Read every value below as a machine-learned estimate of what the stated method would give, not as a calculation or measurement. Some random noise has been added.

Applied to Ti at a site normally held by Al adjacent to the Sr-on-La substitution in LaAlO3, surrogate HSE06 gives the defect-pair binding energy (all species neutral, positive for attraction) as 4.6 eV.
We consider the Se_N substitutional defect and one Si atom in place of a host Ga atom in adjacent positions in the wurtzite GaN lattice (remark: all defects neutral), for which the surrogate HSE06 pair binding energy is 0.4 eV.
Next is the Ta2Si (CuAl2 type)/Si(001) interface with the Co interstitial (remark: an idealized interface), where surrogate r2SCAN puts the solute segregation energy (energy with the dopant at its preferred interface site less that with it in the semiconductor) at -2.7 eV.
When the Cr interstitial bound to a vacancy whose nearest neighbours include four Ga in silicon (remark: all defects neutral) is treated with surrogate HSE06, the interstitial-to-cluster binding energy is 1.95 eV.
The surrogate r2SCAN+rVV10 prediction for the relaxed separation energy per unit area of Ag(111) in contact with fluorite-type NiSi2(111) across an interface containing 4.0 atoms/nm² of Mg (remark: this method has passed no lab check, and failed one on pairs that react) is 1.6 J/m².
Q: What is the surrogate r2SCAN segregation energy per atom (most stable interface position minus a position inside the semiconductor) for one Te atom in place of a host Si atom at the interface of Si(001) with an overlayer of TiSe (remark: an idealized interface)? A: about -2.8 eV.
What does surrogate r2SCAN+rVV10 give for the work of separation after relaxation of Zn(0001) in contact with β-NaFeO2-type LiGaO2(100) across an interface containing 1.1e15 atoms/cm² of H (remark: this method failed a lab check: a work of adhesion's change between two substrates)? 0.5 J/m2.
Our surrogate HSE06 estimate of the pair binding energy (neutral charge states, negative if unbound) for the first-neighbour pair formed by the Al_i defect and the Au_i defect in Ge is 1.6 eV.
The table lists the surrogate HSE06 complex binding energy (sum of the two neutral formation energies minus that of the neutral pair) for a single Pt interstitial with substitutional Sr on the Ti site as its nearest neighbour in TiO2 (P42/mnm) as about 4.3 eV.
For the Mo(110)/NbB(111) (CrB structure) boundary decorated with 2.9 O atoms per square nanometre (remark: not checked against measurements), the relaxed separation work (lower of the values for leaving the impurity on the film or on the substrate) expected from surrogate r2SCAN is 3.7 J/m2.
The short answer is that the surrogate r2SCAN+rVV10 relaxed separation energy per unit area for Pb(111) bonded to Ti-ended Mn5Si3-type Ti5Si3(10-11) with 10.7 atoms/nm² of N in between (remark: this method has passed no lab check, and failed one on pairs that react) is 0.8 J/m2.
At the surrogate HSE06 level, the pair binding energy (neutral charge states, negative if unbound) for LaAlO3 (R-3c) with a single O vacancy sitting right next to Zn occupying one Al site is 4.0 eV.
For the pair binding strength (energy by which the neutral pair lies below its separate neutral constituents) for the first-neighbour pair formed by one P atom in place of a host Te atom and In substituting for Zn in ZnTe (F-43m), the surrogate HSE06 value is 2.4 eV.
For a system consisting of a pair of adjacent defects in zinc-blende CdTe comprising the Ni_Cd substitutional defect and the Si-on-Te substitution, the surrogate HSE06 neutral-pair binding energy is 1.51 eV.
The surrogate r2SCAN+rVV10 number for the separation energy per unit area (after relaxation, impurity kept on the side that minimizes the energy) of the Pt(001)/RuO2(110) (rutile structure) interface after the addition of 3.1e14 N atoms per square centimetre (remark: this method has passed no lab check, and failed one on pairs that react) is 1.7 J/m².
Going by surrogate HSE06, the total binding energy (neutral cluster relative to all its separate neutral parts, positive if bound) for a vacancy whose nearest neighbours include two As and one Sb in Si (Fd-3m) should be 5.2 eV.
In this work, the binding energy (separated minus paired, all defects neutral) for the N interstitial next to a single Hf interstitial in AlAs (F-43m) at the surrogate HSE06 level is 3.2 eV.
